β-AlIn0.5Ga0.5O3/β-Al0.75Ga1.25O3 on β-Ga2O3(001) was studied in an ML model of a dielectric-dependent hybrid + spin-orbit coupling (remark: this method failed a lab check), where its valence band offset ΔE$_v$ (positive if lower in the second layer) equals 0.1 eV.

Within ML-DFT (r2SCAN), Cs$_2$ZnSe$_2$ (Ibam) is found to have a clamped-ion permittivity ε$_∞$ computed with the r2SCAN functional of 4.0.

NbAu$_2$ on top of AlSb(001) was studied in ML-DFT (r2SCAN), where its interfacial energy σ equals 0.8 J/m^2.

Within ML-r2SCAN+rVV10, the (1 0 2) facet of Sr$_3$CuAg$_2$ (Pnma) is found to have a surface energy per unit area of 0.6 J/m^2.

NaAuO$_2$ (sodium aurate) (I$\bar{4}$2d) was studied in ML-DFT (r2SCAN), where its ion-clamped dielectric constant equals 4.5.

Sc$_2$TeSe$_4$ (C2/m) was studied in ML-r2SCAN+rVV10, where its bulk modulus B$_0$ equals 40 GPa.

Within ML-hybrid DFT (HSE06), the (1 1 1) facet of Ag$_2$SeO$_4$ (silver selenate) (Fddd) (from the bulk band edges) is found to have an ionization potential (IP) of 6.8 eV.

A vacancy on the Hg sublattice in CdHgS$_2$ (P$\bar{4}$m2) (under the most favorable growth conditions for the defect) was studied in ML-r2SCAN+rVV10 with HSE06 band edges (remark: further charges may be stable), where its midgap formation energy equals 1.9 eV.

Within ML-DFT (r2SCAN), Ta$_{12}$C$_4$SeS$_3$ (Pm) is found to have a ΔH$_f$ of -0.7 eV atom⁻¹.

a film of Be(0001) on La$_2$SiO$_5$(100) was studied in ML-r2SCAN+rVV10 with HSE06 band edges, where its n-type barrier height equals 3.2 eV.

The (110) surface of MnPd7Te2 (I4/mmm) was studied in ML-DFT (r2SCAN), where its surface energy per unit area equals 1.0 J/m^2.

Within ML-r2SCAN+rVV10, Ca$_3$La$_3$Ta$_2$TeSe$_9$ (Pmm2) is found to have a ΔH$_f$ of -1.9 eV atom⁻¹.

Within ML-DFT (r2SCAN), SrTiO$_3$ (STO) (P2$_1$2$_1$2$_1$) (300 K) is found to have a κ$_L$ (isotopically pure) of 2.5 W m-1 K-1.

Within ML-DFT (r2SCAN), amorphous (Ta$_2$O$_5$)$_{0.468}$(Y$_2$O$_3$)$_{0.367}$(SiO$_2$)$_{0.165}$ (remark: a learned potential made the glass) is found to have a formation energy of -3.2 eV atom⁻¹.

Within ML-r2SCAN+rVV10, Cs2PuBr4F2 (C2/m) is found to have a predicted E$_{gap}$ of 1.1 eV.

the TaN(110)/1L BiOCl junction was studied in ML-r2SCAN+rVV10 with HSE06 band edges (remark: this method failed a lab check), where its n-type barrier height equals -0.1 eV.

Within ML-r2SCAN+rVV10, Li$_2$CdSiTe$_4$ (I$\bar{4}$2m) is found to have a static dielectric constant of 9.

Within ML-r2SCAN+rVV10, a film of AgMg(110) on CeO$_2$(111) (remark: this method failed a lab check) is found to have a work of separation (WoS) of 1.5 J/m^2.

Within ML-DFT (r2SCAN), LaRh2Si2 (I4/mmm) is found to have a bulk modulus B$_0$ of 133 GPa.

Within ML-r2SCAN+rVV10 with HSE06 band edges, Fm-3m Pd(111) on I4/mmm Sr4P2O(101) (remark: this method failed a lab check) is found to have an n-type barrier height of 0.9 eV.

ScIn$_3$Se$_6$ (P$\bar{3}$1c) was studied in ML-r2SCAN, quasi-harmonic to first order, where its r²SCAN orientation-averaged coefficient of linear thermal expansion at room temperature equals 13 ×10⁻⁶ K⁻¹.

Y4Lu3ZrSb8 (R-3m) was studied in ML-r2SCAN+rVV10, where its predicted E$_{gap}$ equals 0.0 eV.

Within ML-DFT (r2SCAN), Mg$_6$PtAg$_2$ (P$\bar{3}$m1) is found to have a Drude plasma frequency of 6.8 eV.

Within ML-DFT (r2SCAN), amorphous Cu$_{72}$Ca$_{22}$Ta$_6$ (at.%) (remark: a learned potential made the glass) is found to have a formation energy of 0.0 eV atom⁻¹.

Within ML-hybrid DFT (HSE06), NH4B3O5 (P1) is found to have a predicted E$_{gap}$ of 7.7 eV.

Within ML-hybrid DFT (HSE06), a vacancy on the Dy sublattice in CsDySeS (R3m) (remark: further charges may be stable; 4f levels left out) is found to have a (0/-) thermodynamic transition level above the valence band edge of 0.8 eV.

RbLi2AsS4 (I-42m) was studied in ML-DFT (r2SCAN), where its static dielectric constant equals 7.

A neutral vacancy on the O sublattice in MgC$_2$O$_4$ (magnesium oxalate) (P2$_1$/c) (at the O-rich extreme) was studied in ML-DFT (r2SCAN), where its E$_f$ equals 4.5 eV.

Within ML-DFT (r2SCAN), Y3MnGa6Au3 (P63mc) is found to have a ΔH$_f$ of -0.7 eV atom⁻¹.

Ba$_6$CdHf(BO$_3$)$_6$ (R$\bar{3}$) was studied in ML-DFT (r2SCAN), where its isotopically pure average lattice thermal conductivity at room temperature (r2SCAN, BTE) equals 1.6 W m-1 K-1.

The (11-20) surface of Hf6CrSn2 (P-62m) was studied in ML-DFT (r2SCAN), where its work function Φ equals 3.9 eV.

Within ML-r2SCAN with HSE06's shift, amorphous (ZrO$_2$)$_{0.649}$(ZnO)$_{0.22}$(Y$_2$O$_3$)$_{0.047}$(HfO$_2$)$_{0.084}$ (remark: a learned potential made the glass; this method failed a lab check) is found to have a predicted Tauc band gap of 5.1 eV.